Compound & Symmetry & Case & Theory & Remark & Result \\
\hline
TlZn2Cu3TeS3 & P-1 & neutral S vacancy, S-rich & ML-r2SCAN+rVV10 & - & formation energy 2.74 eV \\
C6H16Br4CuN2 & No. 2 & - & ML-r2SCAN+rVV10 & - & formation energy -0.30 eV/atom \\
interface between Pt (001) and ThH2-type Pt2Si (101) & - & - & ML-r2SCAN+rVV10 & this method failed a lab check & work of separation 3.31 J/m² \\
Ni6Sn3Sb & Amm2 & (010) surface & ML-RPBE & - & adsorption energy of S by RPBE -1.20 eV \\
PbCa2GeTe4 & No. 65 & - & ML-r2SCAN+rVV10 & - & formation energy -1.05 eV/atom \\
La2GeO4Se & No. 57 & - & ML-r²SCAN & - & mean electron effective mass 2.13 m_e \\
PdAg2 & I4/mmm & (112) surface & ML-r2SCAN+rVV10 & - & work function 4.65 eV \\
RuTaP & No. 216 & at 300 K & ML-r²SCAN & - & isotopically pure lattice thermal conductivity 39 W/(m K) \\
Pnma Pt2Ge3(100) on P-3m1 MgO2H2(0001) & - & - & ML-r2SCAN+rVV10 with HSE06 band edges & this method failed a lab check & electron barrier 4.03 eV \\
ScSb(BO3)2 & R-3 & - & ML-DD-r2SCANH & - & estimated band gap 5.24 eV \\
amorphous Si29Ge7Se64 & - & - & ML-r2SCAN+rVV10 & a learned potential made the glass & density 3.40 g/cm³ \\
Al2Co4TiBi & No. 123 & - & ML-r²SCAN & - & formation energy -0.25 eV/atom \\